Estimated by a model fitted to DFT

When NaCl-type ThGe(100) on an orthorhombic KAuO2(010) substrate is calculated with ML-r²SCAN+rVV10 (remark: this method failed a lab check: work of separation), the work of separation is 0.28 J/m².
When P6/mmm NbB2(0001) on Fd-3m LaRh2(111) is calculated with ML-r²SCAN+rVV10, the work of separation is 4.16 J/m².